Machine-learning estimates, not calculations

At the ML-r²SCAN+rVV10 level, the orthorhombic Ca3VN3 (001)/orthorhombic Bi2GeO5 (110) interface shows a separation work of 1.82 J m⁻².
According to ML-r²SCAN+rVV10, the D03 LaMg3 (110)/cubic indium antimonide (110) interface (remark: this method failed a lab check: work of separation) has a separation work of 1.37 J m⁻².
According to ML-r²SCAN+rVV10, the cubic ScPt (110)/α-Ti2Se (100) interface has a separation work of 2.58 J m⁻².
At the ML-r²SCAN+rVV10 level, the α-Ti2Se (010)/zircon-type terbium phosphate (100) interface (remark: this method failed a lab check: work of separation) shows a separation work of 1.52 J m⁻².